Machine-learning estimates, not calculations

bixbyite Sc2O3, O vacancy in the first coordination shell of the C-on-O substitution | ML-HSE06 (remark: shallow levels aren't counted) | +8/+6 level relative to the VBM: 1.48 eV
InGaZnO4 in P2/m, complex of Li on the Ga sublattice and one P atom in place of a host In atom at nearest-neighbour separation, an ordered alloy | estimated HSE06 (remark: shallow levels aren't counted) | transition level above valence band (+2/+1): 0.31 eV
zinc-blende InP, vacant indium site next to a lithium interstitial | ML-predicted HSE06 (remark: shallow levels aren't counted) | ε(-1/-2) referenced to the valence band edge: 0.37 eV
monoclinic ZrO2, In replacing a Zr atom paired with P in place of one Zr atom | surrogate HSE06 (remark: shallow levels aren't counted) | -2/-4 thermodynamic level (from VBM): 5.06 eV
fluorite CeO2, complex of a Si atom occupying a Ce site and substitutional Y on the Ce sublattice | ML-HSE06 (remark: shallow levels aren't counted) | thermodynamic charge transition level (0/-1) from the valence band: 0.96 eV
anatase (TiO2), Y on Ti's site next to Zn on Ti's site | ML-estimated HSE06 (remark: shallow levels aren't counted) | thermodynamic +1/0 level above the valence band: 0.91 eV
rutile SnO2, Si_Sn-Zr_Sn complex | ML-HSE06 (remark: shallow levels aren't counted) | transition level above valence band (+1/0): 0.65 eV
2H-MoS2, complex of silver on the molybdenum site and nitrogen substituting for sulfur | surrogate HSE06 (remark: shallow levels aren't counted) | +1/0 charge-state transition energy above the VBM: 0 eV
wurtzite BeO, single Re atom replacing Be in the first coordination shell of interstitial Cr | ML-HSE06 (remark: shallow levels aren't counted) | transition level above valence band (+4/+3): 2.45 eV
3C-SiC, complex of S substituting for Si and substitutional F on the C site at nearest-neighbour separation | estimated HSE06 (remark: shallow levels aren't counted) | E(+2/+1) − E_VBM: 1.16 eV
rhombohedral perovskite LaAlO3, K interstitial and one As atom in place of a host Al atom on neighbouring sites | estimated HSE06 (remark: shallow levels aren't counted) | +1/-1 thermodynamic level (from VBM): 4.54 eV
alpha-quartz SiO2 in P3221, Ag in place of one Si atom next to Lu in place of one Si atom | surrogate HSE06 (remark: shallow levels aren't counted) | +1/0 charge-state transition energy above the VBM: 0.63 eV
rock-salt MgO, Nb_Mg-Sb_Mg complex | ML-estimated HSE06 (remark: shallow levels aren't counted) | thermodynamic charge transition level (+2/+1) from the valence band: 4.78 eV
germanium, Au on Ge's site next to Au on Ge's site | ML-estimated HSE06 (remark: shallow levels aren't counted) | transition level above valence band (-1/-2): 0.51 eV
β-Si3N4, 1NN complex of La occupying one Si site with a single O atom replacing N | ML-HSE06 (remark: shallow levels aren't counted) | transition level for 0/-2 relative to the VBM: 4.69 eV
beta-Ga2O3 in C2/m, Cu on Ga's site next to interstitial Cr | ML-estimated HSE06 (remark: shallow levels aren't counted) | 0/-1 thermodynamic level (from VBM): 3.85 eV
zinc-blende GaAs, Ni on Ga's site next to a vacancy of As | estimated HSE06 (remark: shallow levels aren't counted) | transition level above valence band (+2/0): 0.18 eV
m-HfO2, nearest-neighbor pair of a Sn_Hf substitution and O substituting for Hf | ML-predicted HSE06 (remark: shallow levels aren't counted) | ε(+2/+1) − E_V: 0.96 eV
hexagonal La2O3 in P-3m1, nearest-neighbour pair of one Fe atom in place of a host La atom and the Mn-on-La substitution | ML-estimated HSE06 (remark: shallow levels aren't counted) | location of ε(-3/-4) above the valence band edge: 4.93 eV
bixbyite Y2O3, As on O's site next to interstitial Cl | ML-HSE06 (remark: shallow levels aren't counted) | transition level above valence band (+3/+2): 1.48 eV
w-AlN, O_N-Si_N pair | estimated HSE06 (remark: shallow levels aren't counted) | +4/+3 level relative to the VBM: 0.41 eV
corundum (Al2O3), substitutional chlorine on the oxygen sublattice next to rhenium substituting for aluminum | surrogate HSE06 (remark: shallow levels aren't counted) | energy of the +3/+2 transition above the valence band top: 2.43 eV
wurtzite GaN in P63mc, nearest-neighbor pair of a Mn atom at an interstitial site and a Ga vacancy | surrogate HSE06 (remark: shallow levels aren't counted) | +1/0 level, VBM-referenced: 1.18 eV
diamond, Ti substituting for C with Mg at a site normally held by C as its nearest neighbour | estimated HSE06 (remark: shallow levels aren't counted) | +1/0 level, VBM-referenced: 1.01 eV
HfZrO4 in Pc, Be on Hf's site next to Zr on Hf's site, an ordered alloy | surrogate HSE06 (remark: shallow levels aren't counted) | position of the -2/-3 level above the VBM: 5.5 eV
alpha-quartz GeO2 in P3121, Ca at a site normally held by Ge adjacent to interstitial Co | ML-HSE06 (remark: shallow levels aren't counted) | transition level above valence band (+1/0): 2.05 eV
2H-WSe2 in P63/mmc, V_W vacancy next to a C interstitial | ML-HSE06 (remark: shallow levels aren't counted) | transition level above valence band (0/-1): 0.77 eV
zinc-blende SiGe, Ga at a site normally held by Si in the first coordination shell of S on the Ge sublattice, an ordered alloy | ML-HSE06 (remark: shallow levels aren't counted) | 0/-1 thermodynamic level (from VBM): 1.05 eV
orthorhombic Si2N2O, substitutional Sr on the Si sublattice paired with Te on the O site | ML-HSE06 (remark: shallow levels aren't counted) | +1/0 ionization level above the VBM: 1.72 eV
zinc-blende ZnSe, Sc_Zn-Cl_i pair | ML-estimated HSE06 (remark: shallow levels aren't counted) | +1/0 level, VBM-referenced: 0.39 eV
wurtzite ZnO, Cu_Zn-O_Zn pair | surrogate HSE06 (remark: shallow levels aren't counted) | transition level above valence band (+2/+1): 0.85 eV
zircon, ZrSiO4, substitutional Na on the Si site directly beside C substituting for O | estimated HSE06 (remark: shallow levels aren't counted) | +2/+1 ionization level above the VBM: 2.86 eV